Estimates, from a fitted model

ML-estimated bulk modulus [GPa]:
SrGeO₄ | 71
triclinic Tl₂SiSe₃ (P1̄) | 20.8
cubic Mn₂Rb₂Te₃O₁₂ (P2₁3) | 91
cubic scandium zirconium fluoride (Sc₀.₇₆Zr₀.₂₄F₃.₄) (Pm3̄m) | 72
intermetallic Sr₂Ho₃Al₂ | 35.5
samarium niobium telluride (SmNbTe₄) | 42.2
SiNF | 69
cobalt bismuth oxide (Co₂BiO₅) | 121